Chapter 3 focuses on Li4NBr, with an ML-estimated point of fusion of 941 K.